Y3AlThGe3O14 in R-3m, (10-11) surface; ML-r2SCAN meta-GGA; ionization potential 6.45 eV
Sc₂Th₃N₆(011̄2) slab in R3̄c, #167; ML-r²SCAN+rVV10; ionization potential 3.29 eV
CsSmSiS₄(001) slab in P2₁2₁2₁, #19; ML-r²SCAN+rVV10 (remark: 4f levels left out); ionization potential 4.06 eV
CaZrGeO5 in P-1, (110) surface; ML-r2SCAN meta-GGA; ionization potential 6.82 eV
TiWRe₂N₆(001) slab in C222₁, #20; ML-r2SCAN meta-GGA; ionization potential 3.69 eV
AlCrO₄F(100) slab in Pnma, #62; ML-r²SCAN+rVV10; ionization potential 8.84 eV
Tm₂CSe(0001) slab in P6₃/mmc, #194; ML-r²SCAN+rVV10 (remark: 4f levels left out); ionization potential 5.36 eV
Ba₃Sr₂Sn₂N₆(111̄) slab in C2/c, #15; ML-r2SCAN meta-GGA; ionization potential 2.44 eV
Sr₅Sn₂N₆(110) slab in C2/c, #15; ML-r2SCAN meta-GGA; ionization potential 2.84 eV
BaCdH₄(100) slab in Pnma, #62; ML-r²SCAN+rVV10; ionization potential 5.42 eV
PoSe₂(001) slab in P2₁/m, #11; ML-r²SCAN+D4; ionization potential 5.58 eV
BeTlAl₂SiN₅(101̄) slab in P2₁, #4; ML-r2SCAN meta-GGA; ionization potential 5.23 eV
LaTa3O6 in P6322, (21-30) surface; ML-r²SCAN+rVV10; ionization potential 3.41 eV
GaSiO3 in P1, (1-10) surface; ML-r2SCAN meta-GGA; ionization potential 6.48 eV
NaPbSb in Pnma, (001) surface; ML-r2SCAN meta-GGA; ionization potential 3.48 eV
ZnScPS in Pca21, (010) surface; ML-r2SCAN meta-GGA; ionization potential 5.43 eV
CaAl₂S₄(100) slab in Fddd, #70; ML-r2SCAN meta-GGA; ionization potential 6.26 eV
YZr₂VO₈(100) slab in I4̄, #82; ML-r2SCAN meta-GGA; ionization potential 7.23 eV
P-Cu₂MoS₄(001) slab; ML-r2SCAN meta-GGA; ionization potential 5.82 eV
CuMnBr₃(0001) slab in R3̄, #148; ML-r²SCAN+U+rVV10; ionization potential 5.93 eV
CdSiF₆(111̄) slab in P1̄, #2; ML-r²SCAN+rVV10; ionization potential 9.90 eV
IrSn₂O₆(111) slab in Pc, #7; ML-r²SCAN+rVV10; ionization potential 6.27 eV
NaBaLuMoO₆(110) slab in F4̄3m, #216; ML-r2SCAN meta-GGA; ionization potential 5.78 eV
ScHfVGeO₈(001) slab in I4̄m2, #119; ML-r2SCAN meta-GGA; ionization potential 7.94 eV
Ra3Mo2O9 in R-3c, (11-20) surface; ML-r²SCAN+U; ionization potential 4.69 eV
Cd₂PdO₄(010) slab in Pbam, #55; ML-r2SCAN meta-GGA; ionization potential 5.41 eV
MgGa₂H₄C₇(114) slab in I4̄m2, #119; ML-r2SCAN meta-GGA; ionization potential 4.84 eV
Sr₂RhH₅(101) slab in I4mm, #107; ML-r2SCAN meta-GGA; ionization potential 2.58 eV
NaGa₄CN₃(0001) slab in P6₃/mmc, #194; ML-r2SCAN meta-GGA; ionization potential 1.57 eV
CuB₂O₄(001) slab in C2/c, #15; ML-r²SCAN+U+rVV10; ionization potential 7.37 eV
Sr₂ScHO₃(001) slab in P4/nmm, #129; ML-r2SCAN meta-GGA; ionization potential 4.32 eV
B₂CdPdO₆(112̄) slab in P2₁/c, #14; ML-r2SCAN meta-GGA; ionization potential 6.84 eV